compound & space group & functional & Poisson's ratio \\
\hline
CsK3Sr16Te18 & C2/m & ML-DFT-r2SCAN & 0.244 \\
LaPt$_2$CGa & Cmcm, orthorhombic & ML-DFT-r2SCAN & 0.370 \\
Al$_4$F$_{24}$RuSb$_3$ & P2$_1$/c & ML-r2SCAN+U & 0.203 \\
SrNi3Sn2 & P63/mmc & ML-DFT-r2SCAN & 0.319 \\
ZnY$_2$MgAu$_4$ & R$\bar{3}$m, rhombohedral & ML-DFT-r2SCAN & 0.413 \\
ReGe$_2$ & C2/m, monoclinic & ML-DFT-r2SCAN & 0.243 \\
In$_2$SrAl$_2$ & Pmmn, orthorhombic & ML-DFT-r2SCAN & 0.263 \\
RbTl$_2$MgF$_5$ & Immm, orthorhombic & ML-DFT-r2SCAN & 0.325 \\
BeCo10Pt & C2/m & ML-DFT-r2SCAN & 0.313 \\
Cu$_4$PdW & F$\bar{4}$3m, cubic & ML-DFT-r2SCAN & 0.308 \\
Mg$_3$Zn$_3$Ga$_4$Ni$_6$Pt$_6$ & Pm, monoclinic & ML-DFT-r2SCAN & 0.344 \\
Rb$_6$ScF$_{12}$ & I4/m, tetragonal & ML-DFT-r2SCAN & 0.336 \\
Ir5H4 & P63/mmc & ML-DFT-r2SCAN & 0.325 \\
Zr$_2$Rh$_4$ZnGe$_3$ & P$\bar{4}$m2, tetragonal & ML-DFT-r2SCAN & 0.402 \\
CsCa$_{12}$Si$_4$O$_{18}$(SO$_4$)$_2$F & R$\bar{3}$m, rhombohedral & ML-DFT-r2SCAN & 0.276 \\
YScPd$_2$Si$_2$ & P$\bar{3}$m1, trigonal & ML-DFT-r2SCAN & 0.273 \\
Cr4GeC2As & P-6m2 & ML-DFT-r2SCAN & 0.244 \\
LaTa$_2$Pt$_2$ & I4/mmm, tetragonal & ML-DFT-r2SCAN & 0.347 \\
NiMgO$_3$ & P4mm, tetragonal & ML-r2SCAN+U & 0.312 \\
CaPtSO6 & P-31c & ML-DFT-r2SCAN & 0.287 \\
MgTi$_2$(PO$_4$)$_3$ & R$\bar{3}$c, rhombohedral & ML-r2SCAN+U & 0.295 \\
Sr$_4$SnC$_2$S & P$\bar{6}$m2, hexagonal & ML-DFT-r2SCAN & 0.262 \\
Ca2PtO4 & I4/mmm & ML-DFT-r2SCAN & 0.333 \\
Ba$_2$Y$_2$CuZrO$_8$ & Pnma, orthorhombic & ML-DFT-r2SCAN & 0.274 \\